Estimated by a model fitted to DFT

According to surrogate HSE, Fe on Si's site next to N on O's site in HfSiO4 (I41/amd) has a pair binding energy (Fermi energy at the conduction band edge, positive = bound) of -1.14 eV.
At the surrogate HSE level, the Zn-Zn pair (Znᵢ–Znᵢ) in ZnO (zinc(II) oxide) shows a pair binding energy (Znᵢ⁺² + Znᵢ⁺² + 2 e⁻ → (Znᵢ-Znᵢ)⁺², positive = bound) of -0.53 eV.
According to estimated HSE, the Ca-Si pair (Ca_Ga–Si_Ga) in GaP (gallium(III) phosphide) has a pair binding energy (Fermi energy at the valence band edge, positive = bound) of 0.46 eV.
According to surrogate HSE, the Ca-N pair (Ca_In–N_P) in InP (indium(III) phosphide) has a pair binding energy (Fermi energy at the valence band edge, positive = bound) of 0.54 eV.
According to ML-estimated HSE, the B-Ti pair (B_Ga–Ti_Ga) in GaN (gallium(III) nitride) has a pair binding energy (B_Ga⁰ + Ti_Ga⁺¹ → (B_Ga-Ti_Ga)⁺¹, positive = bound) of 0.09 eV.
According to ML-predicted HSE, the Cl-Lu pair (Cl_O–Lu_Ga) in β-gallia (C2/m, No. 12) has a pair binding energy (Fermi energy at the conduction band edge, positive = bound) of -0.18 eV.
According to ML-estimated HSE, Re on Ga's site next to Y on Ga's site in zinc-blende GaAs (F-43m) has a pair binding energy (Fermi energy at the conduction band edge, positive = bound) of 0.1 eV.
At the surrogate HSE level, the B-Mo pair (B_Ti–Mo_Ti) in tetragonal strontium titanium oxide shows a pair binding energy (B_Ti⁻¹ + Mo_Ti⁺² → (B_Ti-Mo_Ti)⁺¹, positive = bound) of 0.18 eV.
According to ML-predicted HSE, Hf on Ti's site next to Zn on Ti's site in rutile TiO2 (P42/mnm) has a pair binding energy (neutral defects, positive = bound) of 0.07 eV.
At the ML-estimated HSE level, the Bi-Li pair (Bi_Ge–Liᵢ) in zinc-blende Si₀.₅Ge₀.₅ (ordered mixed crystal) shows a pair binding energy (Bi_Ge⁺¹ + Liᵢ⁺¹ + 2 e⁻ → (Bi_Ge-Liᵢ)⁰, positive = bound) of 0.16 eV.
According to ML-HSE, the Zr-Li pair (Zr_Hf–Liᵢ) in HfO₂ (hafnium dioxide) (Pca2₁, No. 29) has a pair binding energy (neutral defects, positive = bound) of 0.29 eV.
At the ML-HSE level, the Li-H pair (Li_Si–Hᵢ) in sinoite (disilicon dinitride oxide) shows a pair binding energy (Li_Si⁻¹ + Hᵢ⁺¹ → (Li_Si-Hᵢ)⁰, positive = bound) of 2.38 eV.
At the ML-HSE level, the Sc-vacancy pair (Sc_Zr–V_O) in ordered Hf₀.₅Zr₀.₅O₂ (Pc, No. 7) (ordered mixed crystal) shows a pair binding energy (Sc_Zr⁻¹ + V_O⁰ → (Sc_Zr-V_O)⁻¹, positive = bound) of 0.02 eV.
At the ML-predicted HSE level, the Cd-Ti pair (Cd_W–Ti_W) in 2H-tungsten diselenide shows a pair binding energy (neutral defects, positive = bound) of 0.51 eV.
At the estimated HSE level, the Ba-F pair (Ba_Ge–F_O) in rutile germanium oxide (P4₂/mnm, No. 136) shows a pair binding energy (Fermi energy at the conduction band edge, positive = bound) of 1.65 eV.
At the surrogate HSE level, the B-In pair (B_C–In_C) in β-silicon carbide shows a pair binding energy (Fermi energy at the conduction band edge, positive = bound) of -0.3 eV.